ML estimates for real and hypothetical materials (not simulated directly)

## LuOPZn (space group R-3m)
ML-r²SCAN results
hole mass: 0.45 m_e

## La2UMoN6 (space group C2)
ML-r²SCAN results
hole mass: 1.92 m_e

## Br6PuSr (space group R-3)
ML-r²SCAN+rVV10 results
hole mass: 4.5 m_e

## Li6Mn4O25P6 (space group P4_2/nmc)
ML-r²SCAN+U results
hole mass: 7.5 m_e

## CeNiO8P2 (space group P-3m1)
ML-r²SCAN+U results
hole mass: 3.21 m_e

## F4Mn (space group Pnma)
ML-r²SCAN+U+rVV10 results
hole mass: 13.7 m_e

## HfS4Sn (space group I-43d)
ML-r²SCAN results
hole mass: 1.29 m_e

## F8LiNaY2 (space group Cmcm)
ML-r²SCAN results
hole mass: 6.6 m_e

## FeNbO7Sr3 (space group Cmc2_1)
ML-r²SCAN+U results
hole mass: 2.59 m_e

## Ge2K4O7Zn (space group P-1)
ML-r²SCAN results
hole mass: 11.1 m_e

## Cs4NbSe3TaTe3 (space group P-1)
ML-r²SCAN+rVV10 results
hole mass: 7.3 m_e

## KCr3S5 (space group C2/m)
ML-r²SCAN results
hole mass: 3.13 m_e

## LiZnAsO4 (space group P-1)
ML-r²SCAN results
hole mass: 5.0 m_e

## Li3S4V (space group I-42m)
ML-HSE06 with spin-orbit coupling where it matters, averaged at 300 K results
mean hole mass in HSE06: 1.62 mₑ

## GdLu2MnO6 (space group P1)
ML-r²SCAN+U results
hole mass: 5.3 m_e

## CaMgS2 (space group P2)
ML-r²SCAN+rVV10, without spin-orbit coupling, averaged at 300 K, over all directions results
mean hole mass: 1.11 mₑ

## Cd2O5Rb6 (space group Cm)
ML-r²SCAN+rVV10 results
hole mass: 11.2 m_e

## C19H31ClN2O (space group P1)
ML-r²SCAN+rVV10 results
hole mass: 16.7 m_e

## BaO6RbTaTi (space group P3m1)
ML-r²SCAN results
hole mass: 2.63 m_e

## C34H30O8 (space group P-1)
ML-r²SCAN+rVV10 results
hole mass: 8.8 m_e

## Ac2Cr3O12 (space group Fddd)
ML-r²SCAN results
hole mass: 9.4 m_e

## O6SbScSr2 (space group R-3)
ML-r²SCAN results
hole mass: 2.05 m_e

## As2Rb4Se5 (space group Cm)
ML-r²SCAN+rVV10 results
hole mass: 3.9 m_e

## O6Sb2Sr (space group P4/n)
ML-r²SCAN+U results
hole mass: 6.1 m_e